# Neural-network predictions for real and hypothetical materials

[ML-r2SCAN] Ir3Mn/amorphous HfO2 interface (remark: a learned potential made the glass): work of separation W_sep without relaxation = 2.02 J/m²
[ML-RPBE] Sc3Al2Se2 in R-3m, (0001) surface: RPBE adsorption energy of COOH = -1.04 eV
[ML-r2SCAN+rVV10] La(0001) (P6_3/mmc)/GaS(0001) (P6_3/mmc) interface (remark: this method failed a lab check): work of interfacial separation = 1.65 J/m²
[ML-r2SCAN] UPd2Si in Fm-3m: unscreened plasma frequency = 2.68 eV
[an ML model of the study of adsorption in HSE06 (starting from r2SCAN's structures)] BaBeZr2O6 in Fm-3m, (1 1 0) surface: ΔE_F* (HSE06) = 0.47 eV
[ML-r2SCAN+rVV10] ZrS2 monolayer on a Zr(0001) electrode: ideal work of separation (unrelaxed) = 3.31 J/m²
[ML-r2SCAN] Rb6Cr4Fe3Mo2O24 in Pnma (remark: without LO-TO splitting): maximum zone-center phonon frequency (no LO-TO splitting) = 989 cm^-1
[ML-r2SCAN] Ta8CuAu3 in I4/mmm, (105) surface: vacuum work function = 4.44 eV
[ML-r2SCAN+rVV10 with HSE06 band edges] MgRh2O4(100) (Fd-3m) contacted by SrNb4O6(001) (P4/mmm) (remark: this method failed a lab check): φBn = 1.73 eV
[ML-r2SCAN] Zn3(PO4)2 in Fdd2: static εr = 7.3
[ML-RPBE] La2RuSi in Amm2, (100) surface: RPBE-calculated nitrogen adsorption energy ΔE_N* = -1.49 eV
[ML-r2SCAN+rVV10] amorphous Si86B6H8 (mass density 1.820 g cm⁻³) (remark: a learned potential made the glass): formation energy per atom = 0.36 eV/atom
[ML-r2SCAN] Mo3V/amorphous HfSiO4 interface (remark: a learned potential made the glass): work of separation W_sep without relaxation = 1.81 J/m²
[ML-r2SCAN] La2Mg3Sn4 in C2/m: unscreened plasma frequency = 2.37 eV
[ML-HSE06 with spin–orbit coupling] Al0.75Ga0.25As0.5P0.5/Si0.03125Ge0.96875 on GaAs(001) (remark: this method failed a lab check): conduction band offset Ec(second layer) − Ec(first layer) = 0.10 eV
[ML-r2SCAN+rVV10] interface between TiAl(101) and Ti-terminated tetragonal perovskite-structured PbTiO3(100) (remark: this method failed a lab check): work of separation (WoS) = 2.01 J/m²
[ML-r2SCAN] TiCu6GeSb3 in Pmma: direction-averaged coefficient of linear thermal expansion (CLTE) at 300 K = 17.0 ×10⁻⁶ K⁻¹
[ML-r2SCAN+rVV10] NaYCa2Se4 in P-3m1, (10-10) surface: surface energy σ = 0.86 J/m²
[ML-r2SCAN] NbCu in P6_3/mmc: room-temperature resistivity = 21.1 micro-ohm cm
[ML-r2SCAN] Sn in I41/amd, dilute W solute: enthalpy of solution from the pure element = 3.08 eV
[ML-r2SCAN+rVV10 with HSE06 band edges] interface between In(101) and matlockite-structured LaOCl(001): φBn = 1.45 eV
[ML-HSE06] YTa6AlO18 in P1, Y interstitial (remark: further charges may be stable): charge-state transition level (+1/0) referenced to the VBM = 4.32 eV
[ML-r2SCAN] Bi3Mo2SbO12 in Pnma: hole effective mass mh* = 4.0 m₀
[ML-r2SCAN with HSE06 band edges] ordered Mg0.125Cd0.875O in P3m1, Fe-for-Mg substitution, in the growth that favours it most (remark: further charges may be stable): defect formation enthalpy with the Fermi energy at midgap = -1.37 eV
[ML-r2SCAN] Tc4Fe3Pb2 in P-1: heat of formation = 0.19 eV/atom
[ML-r2SCAN with HSE06 band edges] PbTeO3 in P2_1/c, Cl-for-O substitution (remark: further charges may be stable): charge-state transition level (+1/0) referenced to the VBM = 2.57 eV
[ML-r2SCAN+rVV10] YB4(100) (P4/mbm)/LaRh2(100) (Fd-3m) interface (remark: this method failed a lab check): work of interfacial separation = 3.70 J/m²
[ML-r2SCAN+rVV10] amorphous Ba60N15O10H15 (mass density 2.280 g cm⁻³) (remark: a learned potential made the glass): E-modulus = 31.7 GPa
[ML-r2SCAN with HSE06's shift] amorphous Zn76Hf14Al10 oxynitride with 42% N (remark: a learned potential made the glass; this method failed a lab check): estimated optical band gap (Tauc) = 2.42 eV
[ML-r2SCAN+rVV10] amorphous Ge13Si13Te23Se51 (remark: a learned potential made the glass): E-modulus = 14.4 GPa
[ML-r2SCAN] Ba10ZrTa14O47 in Pnma: static εr = 47.9
[ML-r2SCAN] V8CrMn2 in C2/m, (101) surface: surface energy σ = 2.66 J/m²